Machine-learning estimates for materials that may not exist (not simulated directly):

| Crystal | Symmetry | Case | Theory | Result |
|---|---|---|---|---|
| Sr3Ca4Al2SiGe8 | Cmcm | (130) surface | ML-RPBE | RPBE ΔE_ads(*N) -0.49 eV |
| LaPt4In | F-43m | (100) surface | ML-RPBE | RPBE adsorption energy of CH3 0.74 eV |
| orthorhombic Ca3 Fe2 Ge4 Ni1 (1 1 1) | Cmce | - | ML-RPBE | RPBE ΔE_ads(*H) -0.42 eV |
| hexagonal Al1 Gd1 In1 O12 Ta3 (10-10) | P6_3/mmc | - | ML-r²SCAN | energy of adsorption of CO (r²SCAN meta-GGA) -0.74 eV |
| trigonal Al1 Co8 Zr3 (0001) | P3m1 | - | ML-r²SCAN | energy of adsorption of NH3 (r²SCAN meta-GGA) -1.19 eV |
| monoclinic Cu1 Pd4 Ti1 (0 0 1) | C2/m | - | ML-r²SCAN | energy of adsorption of H2O (r²SCAN meta-GGA) -0.44 eV |
| rhombohedral B2 O6 Sc1 Y1 (10-14) | R-3 | - | ML-r²SCAN | hydrogen adsorption energy calculated with the r²SCAN functional 1.22 eV |
| hexagonal Cu1 Hf2 Ni2 (0001) | P6_3/mmc | - | an ML model of the study of adsorption in HSE06 (starting from r2SCAN's structures) | HSE06 adsorption energy of H -1.00 eV |
| NaPdSn | Pnma | (101) surface | ML-RPBE | RPBE ΔE_ads(*H) -0.02 eV |
| HfPd2Zn | Pmmn | (001) surface | ML-r²SCAN | energy of adsorption of CO (r²SCAN meta-GGA) -1.13 eV |
| trigonal Ge1 Pd1 Pt4 (11-20) | P3m1 | - | ML-r²SCAN | hydrogen adsorption energy calculated with the r²SCAN functional -0.68 eV |
| tetragonal B12 Dy1 Nb2 Sc1 Y2 (0 0 1) | I4/mmm | - | ML-RPBE | RPBE ΔE_ads(*H) -0.76 eV |
| tetragonal distrontium ruthenate (0 0 1) | I4/mmm | - | ML-RPBE | RPBE ΔE_ads(*O) 2.22 eV |
| Fe7Co2Ni7 | Im-3m | (110) surface | ML-RPBE | RPBE adsorption energy of HCOO -1.38 eV |
| orthorhombic Al5 Co6 Ta1 (5 1 1) | Cmmm | - | ML-RPBE | RPBE ΔE_ads(*S) -2.14 eV |
| trigonal Be6 Ga3 Hf1 Zr9 (0001) | P3 | - | ML-RPBE | RPBE ΔE_ads(*C) 0.71 eV |